Estimates, from a fitted model

# ML-estimated bulk modulus [GPa]; ML-estimated Young's modulus [GPa]; ML-estimated total thermal conductivity [W/(m K)]
CdCl2O6 = 21.0, 28, 1.65
GdN4 = 77, 90, 5.9
Cs2Ce(PSe4)2 (P21/c) = 17.2, 22, 0.66
MnSO2 = 68, 73, 3.51
TiCrB1.84Si0.16Ir2 = 285, 360, 7.8
Y6Ga4O15 = 147, 180, 6.7
ScRh3H6 = 137, 120, 20.6
ZnGe0.7Sn0.3P2 = 76, 120, 12.3
K4Ge24 = 54, 76, 8.7
LiRu2O6 = 132, 160, 7.3
YCu4Ni (F-43m, cubic) = 123, 130, 46.3
ErTeF = 55, 73, 2.72
Ce0.51Gd0.49 = 28.3, 43, 7.9
KMo3Mn3O16 = 44.3, 69, 2.42
K5MnSe6 = 19.3, 23, 0.83
B2Mo5As = 268, 330, 22.4